Output of a DFT surrogate for possibly hypothetical materials

Q: What does ML-r2SCAN+rVV10 give for Mg(0001) on Sc-ended ScB2(0001) (aluminium diboride structure) (remark: this method failed a lab check)?
A: The angle of contact is 0 °.